ML-r²SCAN, quasi-harmonic to first order predicts that TaNb42Ni7BC28 (F222) has a mean linear thermal expansion coefficient at 300 K from r2SCAN of 5 ×10⁻⁶ K⁻¹.
ML-r²SCAN+rVV10 predicts that Zn4MnSe4S (Imm2) has an average linear thermal expansivity at T = 300 K of 7 ×10⁻⁶ K⁻¹.
ML-r²SCAN, quasi-harmonic to first order gives TbTaO4 (I41/amd) a mean linear thermal expansion coefficient at 300 K from r2SCAN of 3 ×10⁻⁶ K⁻¹.
ML-r²SCAN, quasi-harmonic to first order predicts that Nb3V9Te20As8 (I-43m) has a mean linear thermal expansion coefficient at 300 K from r2SCAN of 10 ×10⁻⁶ K⁻¹.
ML-DFT-r2SCAN gives Mg10Zr3Ni2Ag15 (Pm) an average linear thermal expansivity at T = 300 K of 17 ×10⁻⁶ K⁻¹.
ML-r²SCAN, quasi-harmonic to first order predicts that MgTi9Ru6W (R-3) has a mean linear thermal expansion coefficient at 300 K from r2SCAN of 7 ×10⁻⁶ K⁻¹.
ML-DFT-r2SCAN gives Zr2GaSi (Amm2) an average linear thermal expansivity at T = 300 K of 8 ×10⁻⁶ K⁻¹.
ML-r²SCAN, quasi-harmonic to first order gives Sc3Mo8N13 (P6_3mc) a mean linear thermal expansion coefficient at 300 K from r2SCAN of 5 ×10⁻⁶ K⁻¹.
ML-DFT-r2SCAN gives Ba2Cu3As4 (Ibam) an average linear thermal expansivity at T = 300 K of 18 ×10⁻⁶ K⁻¹.
ML-r²SCAN+rVV10 gives CsLaCdTe3 (Cmcm) an average linear thermal expansivity at T = 300 K of 20 ×10⁻⁶ K⁻¹.
ML-r²SCAN, quasi-harmonic to first order predicts that Ba8In2Ga (C2/m) has a mean linear thermal expansion coefficient at 300 K from r2SCAN of 20 ×10⁻⁶ K⁻¹.
ML-r²SCAN, quasi-harmonic to first order gives PbSn7O16 (Fmmm) a mean linear thermal expansion coefficient at 300 K from r2SCAN of 4 ×10⁻⁶ K⁻¹.